formula & method & remark & electron barrier [eV] \\
\hline
ScGe(111) [Cmcm] contact to Na$_{3}$Sb(0001) [P6$_{3}$/mmc] & ML-r2SCAN+rVV10 with HSE06 band edges & this method failed a lab check & 0.12 \\
Ti$_{5}$Si$_{4}$(001) [P4$_{1}$2$_{1}$2] contact to ZnS(110) [F$\bar{4}$3m] & ML-r2SCAN+rVV10 with HSE06 band edges & this method failed a lab check & 1.28 \\
Co$_{2}$MnGa(110) [Fm$\bar{3}$m] contact to RbO(011) [Immm] & ML-r2SCAN+rVV10 with HSE06 band edges & this method failed a lab check & 2.65 \\
LuMg(100) [Pm$\bar{3}$m] contact to BN(0001) [P6$_{3}$/mmc] & ML-r2SCAN+rVV10 with HSE06 band edges & this method failed a lab check & 1.25 \\
PdCu$_{3}$(100) [Pm$\bar{3}$m] contact to RbBr(100) [Fm$\bar{3}$m] & ML-r2SCAN+rVV10 with HSE06 band edges & this method failed a lab check & 1.79 \\
TiSi$_{2}$(010) [Cmcm] contact to LaAlO$_{3}$(110) [Pm$\bar{3}$m] & ML-r2SCAN+rVV10 with HSE06 band edges & this method failed a lab check & 0.73 \\
Fm-3m Pt(100) on P-3m1 La2O2S(01-11) & ML-r2SCAN+rVV10 with HSE06 band edges & this method failed a lab check & 2.11 \\
Y$_{2}$BiO$_{2}$(101) [I4/mmm] contact to WO$_{3}$(001) [P4/nmm] & ML-r2SCAN+rVV10 with HSE06 band edges & this method failed a lab check & -0.77 \\